Formula & Symmetry & Case & Theory & Remark & Result \\
\hline
monoclinic silver indium chromium oxide (AgInCr2O8) & P2/c & (010) face & ML-r2SCAN & - & IP 7.0 eV \\
tetragonal thallium cobalt fluoride (Tl4Co3F10) & I4/mmm & - & ML-r2SCAN & - & average electron effective mass 1.0 m₀ \\
monoclinic Na3La2ScAg4Bi4S14 & P2/m & - & ML-r2SCAN & - & static dielectric constant κ 50 \\
monoclinic elemental bismuth & C2/m & single silicon impurity atom & ML-r²SCAN+rVV10 & - & solution energy referenced to the solute's elemental chemical potential 1.1 eV \\
tetragonal AuLaCaAg intermetallic & P4mm & - & ML-r2SCAN & - & estimated band gap E_g 0.0 eV \\
hexagonal barium strontium hydride (Ba2Sr4H15) & P-6m2 & - & ML-r2SCAN & - & heat of formation -0.5 eV/atom \\
orthorhombic manganese titanium oxide (MnTi15O32) & Fmmm & - & ML-r²SCAN+U & - & shear modulus 103 GPa \\
crystalline Ir3Tc/a-ZrO2 interface & - & - & ML-r2SCAN & a learned potential made the glass; this method failed a lab check & effective workfunction Φ_eff 4.8 eV \\